ML-r²SCAN+U predicts that Ca₄CoNi₃O₂₄Si₈ (P2, monoclinic) has an A^U of 0.219.
ML-r2SCAN meta-GGA gives Au₂Ir₃Ti₄ (I4/mmm, tetragonal) an A^U of 0.67.
ML-r2SCAN meta-GGA gives Co₂CuZr₅ (I4/mcm, tetragonal) an A^U of 1.04.
ML-r2SCAN meta-GGA predicts that C₂Sc₂Ta (C2/c, monoclinic) has an A^U of 0.195.
ML-r2SCAN meta-GGA gives CuMg₃Pd (Cmcm, orthorhombic) an A^U of 3.1.
ML-r²SCAN+rVV10 gives Au₆BiNi₂Sr₂Te₆ (Pm, monoclinic) an A^U of 0.72.
ML-r2SCAN meta-GGA predicts that BRh₃Zn (Pm3̄m, cubic) has an A^U of 0.54.
ML-r²SCAN+rVV10 predicts that BaCl₂F₆ (P1̄, triclinic) has an A^U of 2.84.
ML-r²SCAN+U gives KO₁₂Pd₃V₄ (R3̄, rhombohedral) an A^U of 0.163.
ML-r2SCAN meta-GGA predicts that Sr2NiTi3Ge4 (P-4m2) has an A^U of 0.29.
ML-r2SCAN meta-GGA gives Fe₂Nb₂Si₆Zr₃ (I4/mmm, tetragonal) an A^U of 0.126.
ML-r2SCAN meta-GGA predicts that TaFe2Ni4BN2 (R3m) has an A^U of 0.38.
ML-r2SCAN meta-GGA gives Ca₃Nb₂O₈ (Cmce, orthorhombic) an A^U of 0.35.
ML-r2SCAN meta-GGA gives Ba₄HfScSi₄ (P4/m, tetragonal) an A^U of 0.37.
ML-r2SCAN meta-GGA gives Ta2RhGaSn2 (Pm) an A^U of 0.148.
ML-r2SCAN meta-GGA predicts that VAl5 (Cmmm) has an A^U of 0.38.
ML-r2SCAN meta-GGA gives Mg2SnGeP4 (I-4) an A^U of 0.75.
ML-r2SCAN meta-GGA predicts that CoNiSiSn₆ (I4mm, tetragonal) has an A^U of 0.31.
ML-r2SCAN meta-GGA predicts that Ga₂Nb₃V (Pmmm, orthorhombic) has an A^U of 2.19.
ML-r2SCAN meta-GGA gives YDyGe2 (Amm2) an A^U of 0.43.
ML-r²SCAN+U gives As₄Cr₃MnO₁₆ (Pm, monoclinic) an A^U of 0.42.
ML-r2SCAN meta-GGA predicts that RbSc5S8 (C2/m) has an A^U of 0.57.
ML-r2SCAN meta-GGA gives MgZr6Al2InAg5 (P-6m2) an A^U of 0.47.
ML-r2SCAN meta-GGA gives AlCrNbTi (P4mm, tetragonal) an A^U of 0.33.
ML-r2SCAN meta-GGA gives MoRe₂Ti (P4/nmm, tetragonal) an A^U of 0.156.
ML-r2SCAN meta-GGA predicts that S₈Ta₃ (R3̄, rhombohedral) has an A^U of 3.1.
ML-r2SCAN meta-GGA predicts that Dy3La3Ga8 (Immm) has an A^U of 0.32.
ML-r2SCAN meta-GGA gives CW2Mo (Immm) an A^U of 0.149.
ML-r2SCAN meta-GGA gives Ge₄Pt₂Y₃ (C2/m, monoclinic) an A^U of 0.49.
ML-r2SCAN meta-GGA predicts that P₃Y₂Zn (Imm2, orthorhombic) has an A^U of 0.53.
ML-r²SCAN+U gives Mn₂Na₂O₃ (P2₁/c, monoclinic) an A^U of 0.52.
ML-r2SCAN meta-GGA predicts that La3Ni2 (C2/m) has an A^U of 1.02.